Machine-learning estimates for possibly hypothetical materials.

Tl8Te3O13 (P2)
functional: ML-DFT (r2SCAN)
estimated band gap: 2.28 eV